- Cr2HgO14V4 [C2/c, #15]: ML-r²SCAN shifted to the HSE06 gap direct optical absorption onset E_onset at 1 μm⁻¹ 3.34 eV
- Ba3Cl2O6Se2 [C2, #5]: ML-r²SCAN shifted to the HSE06 gap direct optical absorption onset E_onset at 1 μm⁻¹ 5.69 eV
- MnNi7O8 [Fm-3m, #225]: ML-r²SCAN shifted to the HSE06 gap direct optical absorption onset E_onset at 1 μm⁻¹ 3.95 eV
- Br6CdInK [P-31c, #163]: ML-r²SCAN+rVV10 shifted to the HSE06 gap direct optical absorption onset E_onset at 1 μm⁻¹ 4.10 eV
- Ba2Sb2Se5 [Ima2, #46]: ML-r²SCAN+rVV10 shifted to the HSE06 gap direct optical absorption onset E_onset at 1 μm⁻¹ 0.91 eV
- FeH5NO10Ta3 [C2/c, #15]: ML-r²SCAN+U shifted to the HSE06 gap direct optical absorption onset E_onset at 1 μm⁻¹ 3.92 eV
- SbSrI [C2/m]: ML-r²SCAN+rVV10 shifted to the HSE06 gap direct optical absorption onset E_onset at 1 μm⁻¹ 1.09 eV
- C12H12Br2Cl2CuN2 [P-1, #2]: ML-r²SCAN+rVV10 shifted to the HSE06 gap direct optical absorption onset E_onset at 1 μm⁻¹ 3.18 eV
- AsCaScSe [R3m, #160]: ML-r²SCAN shifted to the HSE06 gap direct optical absorption onset E_onset at 1 μm⁻¹ 1.83 eV
- At2CaCl2K2 [I4/mmm, #139]: ML-r²SCAN+rVV10 shifted to the HSE06 gap direct optical absorption onset E_onset at 1 μm⁻¹ 4.32 eV
- RbTl2IF2 [P21/m]: ML-r²SCAN+rVV10 shifted to the HSE06 gap direct optical absorption onset E_onset at 1 μm⁻¹ 3.89 eV
- F6HgNa4 [P2_1/c, #14]: ML-r²SCAN+U shifted to the HSE06 gap direct optical absorption onset E_onset at 1 μm⁻¹ 5.50 eV
- Mg30CoCrO32 [Pmmm]: ML-r²SCAN+U shifted to the HSE06 gap direct optical absorption onset E_onset at 1 μm⁻¹ 4.17 eV
- InIr3V2S8 [Cm]: ML-r²SCAN shifted to the HSE06 gap direct optical absorption onset E_onset at 1 μm⁻¹ 1.38 eV
- K3Br2F [P-3m1]: ML-r²SCAN+rVV10 shifted to the HSE06 gap direct optical absorption onset E_onset at 1 μm⁻¹ 5.77 eV
- CaCdCl6Cs2 [P-3m1, #164]: ML-r²SCAN+rVV10 shifted to the HSE06 gap direct optical absorption onset E_onset at 1 μm⁻¹ 5.76 eV
- Cs4HfO4 [P-1, #2]: ML-r²SCAN shifted to the HSE06 gap direct optical absorption onset E_onset at 1 μm⁻¹ 4.86 eV
- Br2ClFr3 [P-3m1, #164]: ML-r²SCAN+rVV10 shifted to the HSE06 gap direct optical absorption onset E_onset at 1 μm⁻¹ 5.22 eV
- In3Ir5S12 [C2/c]: ML-r²SCAN shifted to the HSE06 gap direct optical absorption onset E_onset at 1 μm⁻¹ 1.81 eV
- NaO2RbZn [I-4m2, #119]: ML-r²SCAN shifted to the HSE06 gap direct optical absorption onset E_onset at 1 μm⁻¹ 3.35 eV
- CdTa2O6 (cadmium metatantalate) [P-31m, #162]: ML-r²SCAN shifted to the HSE06 gap direct optical absorption onset E_onset at 1 μm⁻¹ 5.31 eV
- Cd2F12MnO4S2 [Fdd2, #43]: ML-r²SCAN+U shifted to the HSE06 gap direct optical absorption onset E_onset at 1 μm⁻¹ 5.29 eV
- BaO6SSeZn [P-1, #2]: ML-r²SCAN+U shifted to the HSE06 gap direct optical absorption onset E_onset at 1 μm⁻¹ 5.97 eV
- Cr3MoO2F8 [P1]: ML-r²SCAN+U shifted to the HSE06 gap direct optical absorption onset E_onset at 1 μm⁻¹ 2.13 eV
- Cl6Mg2Mn [P-1, #2]: ML-r²SCAN+rVV10 shifted to the HSE06 gap direct optical absorption onset E_onset at 1 μm⁻¹ 5.88 eV
- C3F3MnO6Tl [P2_13, #198]: ML-r²SCAN+U+rVV10 shifted to the HSE06 gap direct optical absorption onset E_onset at 1 μm⁻¹ 5.52 eV
- Rb4KBr5 [I4/m]: ML-r²SCAN shifted to the HSE06 gap with spin–orbit coupling direct optical absorption onset E_onset at 1 μm⁻¹ 5.32 eV
- CoI2 [I-42d]: ML-r²SCAN+rVV10 shifted to the HSE06 gap direct optical absorption onset E_onset at 1 μm⁻¹ 3.24 eV
- F6Hg3O2Ti [P4/mmm, #123]: ML-r²SCAN+rVV10 shifted to the HSE06 gap direct optical absorption onset E_onset at 1 μm⁻¹ 4.08 eV
- K2YWO4(PO4) [Ibca]: ML-r²SCAN shifted to the HSE06 gap direct optical absorption onset E_onset at 1 μm⁻¹ 6.39 eV
- HNaSeZn [R-3m, #166]: ML-r²SCAN shifted to the HSE06 gap direct optical absorption onset E_onset at 1 μm⁻¹ 3.31 eV
- F6MgOs [R-3, #148]: ML-r²SCAN shifted to the HSE06 gap direct optical absorption onset E_onset at 1 μm⁻¹ 2.45 eV